{"compound": "Au3GaO4(021) surface", "space_group": "Cmmm", "method": "ML-r2SCAN", "work function φ [eV]": 5.93}
{"compound": "YNbRh2Sb2", "space_group": "Pmn21", "method": "ML-r2SCAN", "remark": "without LO-TO splitting", "highest-frequency Γ mode without LO–TO splitting [cm-1]": 241}
{"compound": "Sc3PSe2(010) surface", "space_group": "C2/m", "method": "ML-r2SCAN+rVV10", "work function φ [eV]": 3.19}
{"compound": "ZrVSi2O7", "space_group": "C2", "method": "ML-r2SCAN+U and HSE06", "optical permittivity ε_opt": 3.34}
{"compound": "H impurity in Al at T = 550 K", "method": "ML-r2SCAN", "free energy of grain boundary segregation [eV]": -0.20}
{"compound": "V4MnSi3", "space_group": "I4/mcm", "system": "(112) surface", "method": "ML-r2SCAN", "work function φ [eV]": 4.07}
{"compound": "CaSr2F6(10-11) surface", "space_group": "P-31m", "method": "ML-r2SCAN", "valence band maximum below the vacuum level [eV]": 8.08}
{"compound": "VPd2/GaN (000-1) Schottky junction", "method": "ML-r2SCAN with HSE06 band edges", "remark": "this method failed a lab check", "n-SBH [eV]": 1.14}
{"compound": "C2/m TaTe2(20-1) on P4mm BaTiO3(100)", "method": "ML-r2SCAN+rVV10 with HSE06 band edges", "remark": "this method failed a lab check", "n-SBH [eV]": 1.38}
{"compound": "LiSm2YTe5", "space_group": "Immm", "system": "Te antisite on the Sm site (Te(Sm))", "method": "ML-HSE06", "remark": "further charges may be stable; 4f levels left out", "acceptor ionization energy (0/-1) [eV]": 0.57}
{"compound": "Si4Te9", "space_group": "Pca21", "system": "As dopant on a Te site (As(Te))", "method": "ML-DD-RSH-CAM", "remark": "further charges may be stable", "acceptor ionization energy (0/-1) [eV]": 0.94}
{"compound": "1L h-BN in contact with Mg (0001)", "method": "ML-r2SCAN+rVV10", "unrelaxed W_sep [J/m^2]": 0.19}